Values estimated by a neural network for known or invented materials (not calculations)

formula	symmetry	case	theory	remark	result
ordered Cd0.5Zn0.5Ga2SnAs4	C2	(102) facet	ML-r2SCAN+rVV10	-	ionization potential 5.12 eV
Ca3Ag2Sn4	C2/m	-	ML-r2SCAN	-	estimated band gap 0.00 eV
amorphous Ta90P10	-	-	ML-r2SCAN	a learned potential made the glass	formation energy -0.04 eV/atom
Si2N2O(110)/Pt(001) interface	-	-	ML-r2SCAN+rVV10 with HSE06 band edges	-	electron barrier 4.62 eV
Hf2SnS6	C2/m	Ir-for-Hf substitution (IrHf)	ML-r2SCAN+rVV10 with HSE06 band edges	further charges may be stable	transition level above valence band (0/-1) 0.92 eV
Zn2Al	P4_2/mnm	single Al ↔ Zn site swap, charge: 0	ML-r2SCAN	-	energy to exchange two nearby atoms 0.10 eV
K2O (potassium monoxide)	Pnma	(011) facet	ML-r2SCAN	-	ionization potential 1.82 eV
BrTl2In3F12	R-3m	-	ML-r2SCAN	-	hole mass 12.3 m_e